Machine-learning estimates, not calculations

## monoclinic hafnium dioxide (P2$_1$/c), nearest-neighbor K$_{Hf}$–W$_{Hf}$ pair
estimated HSE06 results
binding energy (neutral pair from neutral constituents, isolated defects minus complex): 4.76 eV